Estimated by a model fitted to DFT

Formula  System  Functional  Neutral binding energy [eV]
polar orthorhombic HfO2  nearest-neighbor pair of an oxygen vacancy and substitutional tin on the hafnium sublattice  estimated HSE06  1.54